Zn6Ga9BiAs2Se6S12 [No. 42] | ML-HSE | estimated band gap: 1.63 eV